Within ML-r2SCAN shifted to the HSE06 gap, La6FeGe2Se14 in P-1 is found to have an optical birefringence (λ → ∞) of 0.04.
Within ML-r2SCAN+U, NdCoRuTe6 in P312, no. 149 is found to have an imaginary part of the dielectric function at 633 nm of 16.